{"compound": "Mo2YLaN6", "space_group": "No. 7", "method": "ML-r2SCAN", "clamped-ion permittivity ε∞ computed with the r2SCAN functional": 10.6}
{"compound": "interface of In0.4375Ga0.5625As0.1875P0.8125 with In0.75Al0.125Ga0.125As, pseudomorphic on ZnSe0.9375Te0.0625(110)", "method": "ML-HSE06+SOC", "remark": "this method failed a lab check", "conduction band offset of In0.75Al0.125Ga0.125As with respect to In0.4375Ga0.5625As0.1875P0.8125 [eV]": -0.39}
{"compound": "HfSi3 on amorphous SiO2", "method": "ML-r2SCAN", "remark": "a learned potential made the glass", "work per unit area to separate the interface without relaxation [J m-2]": 0.62}
{"compound": "largely disordered Tl/a-Al2O3 gate stack", "method": "ML-r2SCAN", "remark": "a learned potential made the glass", "work per unit area to separate the interface without relaxation [J m-2]": 0.32}
{"compound": "Zn2MoO5", "space_group": "Immm", "method": "ML-HSE06", "high-frequency dielectric constant ε∞": 4.16}
{"compound": "Mg4Bi2O9", "space_group": "No. 167", "system": "oxygen vacancy hopping, ion charge: -2, path: the easiest", "method": "ML-HSE06 on a learned potential's paths", "migration barrier [eV]": 1.12}
{"compound": "bilayer HfSe3", "method": "ML-r2SCAN+rVV10", "remark": "this method failed a lab check", "W_sep [J m-2]": 0.339}
{"compound": "Fr2In2PbS6", "space_group": "Cc", "method": "ML-r2SCAN", "clamped-ion permittivity ε∞ computed with the r2SCAN functional": 4.70}
{"compound": "GaN", "space_group": "No. 186", "system": "C_N center", "method": "ML-HSE06", "remark": "further charges may be stable", "(0/−) level relative to the valence band maximum [eV]": 0.81}
{"compound": "Pb2AlSbO6", "space_group": "Fm-3m", "system": "(311) surface, from the bulk band edges", "method": "ML-r2SCAN", "ionization potential (IP) [eV]": 6.12}
{"compound": "BGeSb2", "space_group": "Cm", "method": "ML-HSE06", "estimated VBM–CBM gap [eV]": 0.33}
{"compound": "Sn7InAs2", "space_group": "No. 1", "system": "V_In× center, In-rich limit", "method": "ML-r2SCAN", "defect formation enthalpy ΔHf [eV]": 1.22}
{"compound": "amorphous Zr50Hf50 oxynitride with 50% N", "method": "ML-r2SCAN with HSE06's shift", "remark": "a learned potential made the glass; this method failed a lab check", "estimated Tauc bandgap Eg [eV]": 3.06}
{"compound": "SeOF2", "space_group": "No. 29", "method": "ML-HSE06", "high-frequency dielectric constant ε∞": 2.55}
{"compound": "InBa2SbO6", "space_group": "No. 146", "method": "ML-r2SCAN+U", "CBM effective mass [m₀]": 0.268}
{"compound": "AgBa2PSe(101)", "space_group": "No. 123", "method": "ML-r2SCAN", "ionization potential (IP) [eV]": 3.00}
{"compound": "Sn2Pd2Sr(102)", "space_group": "No. 129", "method": "ML-r2SCAN", "electron work function [eV]": 3.77}
{"compound": "Ca22Mo5", "space_group": "No. 121", "system": "V_Mo× center, Mo-rich limit", "method": "ML-r2SCAN", "defect formation enthalpy ΔHf [eV]": 0.46}
{"compound": "Ru2MoVAlTiO10", "space_group": "No. 82", "method": "ML-r2SCAN+U", "hole effective mass mh* [m₀]": 4.2}
{"compound": "GaInMgSiP2N2", "space_group": "No. 82", "method": "ML-r2SCAN", "high-frequency dielectric constant ε∞": 7.11}
{"compound": "V3Y2Ge(010)", "space_group": "No. 59", "method": "ML-r2SCAN", "electron work function [eV]": 2.86}
{"compound": "C12H8Al2O4Zn", "space_group": "No. 43", "method": "ML-HSE06", "estimated VBM–CBM gap [eV]": 4.85}
{"compound": "VSr2O4", "space_group": "No. 14", "method": "ML-HSE06, on the structure from r2SCAN+U", "ε∞ (HSE06)": 3.51}
{"compound": "HfKS2F", "space_group": "No. 11", "system": "Al_Hf center", "method": "ML-r2SCAN with HSE06 band edges", "remark": "further charges may be stable", "(0/−) level relative to the valence band maximum [eV]": 0.93}
{"compound": "As8Se3S9", "space_group": "P-1", "system": "S and Se on each other's sites, charge: 0", "method": "ML-r2SCAN+rVV10", "energy required to interchange two atoms on nearby lattice sites [eV]": -0.04}
{"compound": "interface of In0.1875Ga0.8125As0.3125Sb0.6875 with In0.0625Al0.9375Sb, pseudomorphic on InP(001)", "method": "ML-HSE06+SOC", "remark": "this method failed a lab check", "conduction band offset of In0.0625Al0.9375Sb with respect to In0.1875Ga0.8125As0.3125Sb0.6875 [eV]": 0.31}
{"compound": "Sr10LiMgAlP18", "space_group": "P63/mmc", "method": "ML-HSE06", "estimated VBM–CBM gap [eV]": 1.61}
{"compound": "a-Si–Se (7 at.% Si and 93 at.% Se)", "method": "ML-r2SCAN with HSE06's shift", "remark": "a learned potential made the glass; this method failed a lab check", "estimated Tauc bandgap Eg [eV]": 1.53}
{"compound": "W3Se10", "space_group": "No. 5", "method": "ML-r2SCAN+rVV10", "bulk modulus B [GPa]": 30.2}
{"compound": "1L BiOBr supported on Cd (10-10)", "method": "ML-r2SCAN+rVV10 with HSE06 band edges", "remark": "this method failed a lab check", "Schottky barrier height for electrons [eV]": -0.39}
{"compound": "a-Sb–Te–S (13 at.% Sb, 26 at.% Te and 61 at.% S)", "method": "ML-r2SCAN+rVV10", "remark": "a learned potential made the glass", "Young modulus [GPa]": 16.7}
{"compound": "As2TeSe2", "space_group": "C2/m", "method": "ML-r2SCAN and r2SCAN+rVV10", "high-frequency dielectric constant ε∞": 18.0}